Mg-doped Co at 850 K; ML-r²SCAN; free energy change per solute atom on segregation from the bulk to grain boundaries: -0.51 eV
Zr-doped Ti at 600 K; ML-r²SCAN; free energy change per solute atom on segregation from the bulk to grain boundaries: -0.16 eV
I-doped Ni at 600 K; ML-r²SCAN; free energy change per solute atom on segregation from the bulk to grain boundaries: -1.33 eV
Ca-doped Pt at 500 K; ML-r²SCAN; free energy change per solute atom on segregation from the bulk to grain boundaries: -0.86 eV
Tl-doped Cu at 400 K; ML-r²SCAN; free energy change per solute atom on segregation from the bulk to grain boundaries: -0.77 eV
Sc-doped Mo at 600 K; ML-r²SCAN; free energy change per solute atom on segregation from the bulk to grain boundaries: -0.52 eV
Y-doped Rh at 800 K; ML-r²SCAN; free energy change per solute atom on segregation from the bulk to grain boundaries: -1.17 eV
Nb-doped Mo at 900 K; ML-r²SCAN; free energy change per solute atom on segregation from the bulk to grain boundaries: -0.11 eV
O impurity in HCP Co at T = 900 K; ML-r²SCAN; free energy change per solute atom on segregation from the bulk to grain boundaries: -0.84 eV
Be-doped Pd at 800 K; ML-r²SCAN; free energy change per solute atom on segregation from the bulk to grain boundaries: -0.52 eV
Ni-doped Ir at 600 K; ML-r²SCAN; free energy change per solute atom on segregation from the bulk to grain boundaries: -0.22 eV
Be-doped Rh at 900 K; ML-r²SCAN; free energy change per solute atom on segregation from the bulk to grain boundaries: -0.58 eV
C-doped Ir at 550 K; ML-r²SCAN; free energy change per solute atom on segregation from the bulk to grain boundaries: -1.22 eV
Na in Ru at 650 K; ML-r²SCAN; free energy change per solute atom on segregation from the bulk to grain boundaries: -0.94 eV
Mo-doped Ru at 550 K; ML-r²SCAN; free energy change per solute atom on segregation from the bulk to grain boundaries: -0.16 eV
Os-doped Mo at 850 K; ML-r²SCAN; free energy change per solute atom on segregation from the bulk to grain boundaries: -0.86 eV
B impurity in HCP Co at T = 800 K; ML-r²SCAN; free energy change per solute atom on segregation from the bulk to grain boundaries: -1.28 eV
Tl-doped Ta at 550 K; ML-r²SCAN; free energy change per solute atom on segregation from the bulk to grain boundaries: -0.53 eV
Hf-doped Rh at 700 K; ML-r²SCAN; free energy change per solute atom on segregation from the bulk to grain boundaries: -0.34 eV
Y-doped Ru at 550 K; ML-r²SCAN; free energy change per solute atom on segregation from the bulk to grain boundaries: -1.13 eV
O-doped Ag at 450 K; ML-r²SCAN; free energy change per solute atom on segregation from the bulk to grain boundaries: -0.40 eV
As in hcp Co at 850 K; ML-r²SCAN; free energy change per solute atom on segregation from the bulk to grain boundaries: -0.48 eV
Ge-doped W at 400 K; ML-r²SCAN; free energy change per solute atom on segregation from the bulk to grain boundaries: -1.52 eV
S-doped Cu at 600 K; ML-r²SCAN; free energy change per solute atom on segregation from the bulk to grain boundaries: -0.98 eV